formula, space group, functional, remark, result
a-InSnSiOx (In:Sn:Si = 66:23:11), -, ML-r²SCAN+rVV10, a learned potential made the glass, formation energy per atom (E_form) -1.9 eV atom⁻¹
ordered MgTe0.75S0.25, R3m, ML-DFT (r2SCAN), -, "average lattice thermal conductivity κ_L at 300 K without isotope scattering (Boltzmann transport equation, r2SCAN) 8 W/(m K)"
VIr3/CdSe (10-10) interface, -, ML-r²SCAN with HSE06 band edges, this method failed a lab check, Schottky barrier Φ_n -0.1 eV
"a-Sr–Te–S (14 at.% Sr, 54 at.% Te and 32 at.% S)", -, ML-r²SCAN+rVV10, a learned potential made the glass, mass per unit volume 4.9 g/cc